Approximate values from a learned model for real and hypothetical materials

ML-HSE06 hybrid DFT run on rhombohedral CoAlF6 (space group R-3) finished: refractive index = 1.53
ML-r2SCAN+rVV10 run on MnP-structured PdSi(111)–Au(111) interface (remark: this method failed a lab check) finished: work of adhesion (at most twice the metal's surface energy) = 2.3 J/m²